Machine-learning estimates, not calculations

We ran surrogate HSE06 on Si on the O sublattice and the Hf-on-Zr substitution side by side in baddeleyite (ZrO2) and found that its binding energy associated with Hf_Zr(0) + Si_O(-2) → Hf_Zr–Si_O(-2) is 0.02 eV.

When Ge interstitial in charge state +2 in litharge-type SnO is calculated with ML-estimated HSE06, the migration barrier is 0.97 eV.

We ran surrogate HSE06 on the Ga-on-Al substitution immediately neighbouring La substituting for Al in α-Al2O3 and found that its binding energy at E_F = mid-gap is 0.1 eV.

We ran estimated HSE06 on a complex of substitutional La on the Si sublattice and a Ti atom occupying a Si site in beta-Si3N4 (remark: shallow levels aren't counted) and found that its transition level for +1/0 relative to the VBM is 0.67 eV.

We ran ML-estimated HSE06 on a nearest-neighbor pair of a V_Si vacancy and phosphorus at a silicon site in 3C-SiC and found that its binding energy evaluated at mid-gap is 0.42 eV.

We ran ML-HSE06 on the Na interstitial with one Hf atom in place of a host Ga atom as its nearest neighbour in beta-Ga2O3 (C2/m) and found that its binding energy evaluated at mid-gap is -0.34 eV.

When In substituting for Si beside a Cl_Si substitution in diamond cubic Si (Fd-3m) is calculated with ML-estimated HSE06 (remark: shallow levels aren't counted), the transition level for +2/+1 relative to the VBM is 0.59 eV.

We ran surrogate HSE06 on Nb at a site normally held by Mo in the first coordination shell of C occupying one Mo site in bulk 2H-MoS2 and found that its binding energy (Fermi level at mid-gap) is -0.17 eV.

We ran ML-HSE06 on La on Ga's site next to interstitial Co in InGaZnO4 (P2/m) (an ordered alloy) and found that its energy lowering upon pairing, La_Ga(0) + Co_i(+2) → La_Ga–Co_i(+2) is 0.18 eV.

When a complex of substitutional La on the Sc sublattice and a F_i interstitial in bixbyite Sc2O3 is calculated with ML-predicted HSE06, the binding energy for all-neutral constituents is 0.53 eV.

When Sr_i, q = +2 in WSe2 (bulk 2H) is calculated with ML-estimated HSE06, the migration enthalpy is 1.55 eV.

When an extra, interstitial Cr atom beside Cl substituting for C in diamond is calculated with ML-estimated HSE06, the binding energy, neutral complex from neutral partners is 4.72 eV.